Q: What does ML-r2SCAN+rVV10 give for Zr2CBi2 [No. 166]?
A: The shear modulus is 28 GPa.

Q: What does ML-DFT-r2SCAN give for the (001) surface of ScCr2S6 [C222]?
A: The surface energy is 0.2 J/m².

Task: estimate the ML-r2SCAN+U result for TbMn2O5 [No. 64].
Answer: shear modulus 83 GPa

Task: estimate the ML-r2SCAN+rVV10 with HSE06 band edges result for cubic calcium oxide (100) covered by orthorhombic hafnium monosilicide (110) (remark: this method failed a lab check).
Answer: electron barrier 1.6 eV

Task: estimate the ML-DFT-r2SCAN result for crystalline Ir3Sc/amorphous zirconia (remark: a learned potential made the glass; this method failed a lab check).
Answer: effective work function 4.3 eV

Task: estimate the ML-DFT-r2SCAN result for Hf3Zr2TiNb6Si6 [No. 107].
Answer: shear modulus 74 GPa

Task: estimate the ML-DFT-r2SCAN result for LiY3As2TeS [No. 11].
Answer: shear modulus 39 GPa

Q: What does ML-DFT-r2SCAN give for a dilute Sn dopant in W?
A: The heat of solution from its element is 1.8 eV.